ML estimates for possibly hypothetical materials.

We ran ML-r2SCAN with hybrid band edges on amorphous Hf0.8Al0.2O1.9 on monolayer MoS2 (remark: a learned potential made the glass; this method failed a lab check) and found that its conduction band discontinuity (Hf0.8Al0.2O1.9 relative to MoS2) is 2.36 eV.

When the GaN–a-Al0.8Ra0.2O1.4 interface is calculated with ML-r2SCAN with hybrid band edges (remark: a learned potential made the glass; this method failed a lab check), the conduction band discontinuity (Al0.8Ra0.2O1.4 relative to GaN) is 2.30 eV.

When the 4H-SiC–a-AlPrO3 interface is calculated with ML-r2SCAN with hybrid band edges (remark: a learned potential made the glass; this method failed a lab check; 4f levels left out), the conduction band discontinuity (AlPrO3 relative to 4H-SiC) is 0.72 eV.

When amorphous BaSrO2 on 4H-SiC is calculated with ML-r2SCAN with hybrid band edges (remark: a learned potential made the glass; this method failed a lab check), the conduction band discontinuity (BaSrO2 relative to 4H-SiC) is -0.68 eV.

When the GaAs–a-Si0.8Mg0.2O1.8 interface is calculated with ML-r2SCAN with hybrid band edges (remark: a learned potential made the glass; this method failed a lab check), the conduction band discontinuity (Si0.8Mg0.2O1.8 relative to GaAs) is 3.50 eV.

We ran ML-r2SCAN with hybrid band edges on the 4H-SiC–a-Si0.5B0.5O1.5N0.17 interface (remark: a learned potential made the glass; this method failed a lab check) and found that its conduction band discontinuity (Si0.5B0.5O1.5N0.17 relative to 4H-SiC) is 3.38 eV.

We ran ML-r2SCAN with hybrid band edges on the GaN–a-SiO1.45N0.36 interface (remark: a learned potential made the glass; this method failed a lab check) and found that its conduction band discontinuity (Si1O1.45N0.36 relative to GaN) is 3.58 eV.

When the InP–a-NbTaO5 interface is calculated with ML-r2SCAN with hybrid band edges (remark: a learned potential made the glass; this method failed a lab check), the conduction band discontinuity (NbTaO5 relative to InP) is 1.42 eV.

We ran ML-r2SCAN with hybrid band edges on the GaN–a-Ba0.7Ca0.3O interface (remark: a learned potential made the glass; this method failed a lab check) and found that its conduction band discontinuity (Ba0.7Ca0.3O1 relative to GaN) is 0.86 eV.

When the Ge–a-Ta0.6Zr0.4O2.3 interface is calculated with ML-r2SCAN with hybrid band edges (remark: a learned potential made the glass; this method failed a lab check), the conduction band discontinuity (Ta0.6Zr0.4O2.3 relative to Ge) is 1.82 eV.

We ran ML-r2SCAN with hybrid band edges on amorphous Sc0.7Mg0.3O0.82N0.35 on monolayer MoSe2 (remark: a learned potential made the glass; this method failed a lab check) and found that its conduction band discontinuity (Sc0.7Mg0.3O0.82N0.35 relative to MoSe2) is 2.27 eV.

When the InGaAs2–a-Nb0.8Y0.2Se2.3 interface is calculated with ML-r2SCAN with hybrid band edges (remark: a learned potential made the glass; this method failed a lab check), the conduction band discontinuity (Nb0.8Y0.2Se2.3 relative to InGaAs2) is 1.53 eV.

When amorphous Al0.5Si0.5O1.27P0.32 on GaN is calculated with ML-r2SCAN with hybrid band edges (remark: a learned potential made the glass; this method failed a lab check), the conduction band discontinuity (Al0.5Si0.5O1.27P0.32 relative to GaN) is 3.35 eV.

We ran ML-r2SCAN with hybrid band edges on the GaN–a-Be0.7B0.3O1.15 interface (remark: a learned potential made the glass; this method failed a lab check) and found that its conduction band discontinuity (Be0.7B0.3O1.15 relative to GaN) is 3.69 eV.

When the Si–a-Zr0.9Mg0.1O1.9 interface is calculated with ML-r2SCAN with hybrid band edges (remark: a learned potential made the glass; this method failed a lab check), the conduction band discontinuity (Zr0.9Mg0.1O1.9 relative to Si) is 1.19 eV.

We ran ML-r2SCAN with hybrid band edges on the Si–a-In0.6Ta0.4O1.9 interface (remark: a learned potential made the glass; this method failed a lab check) and found that its conduction band discontinuity (In0.6Ta0.4O1.9 relative to Si) is -0.26 eV.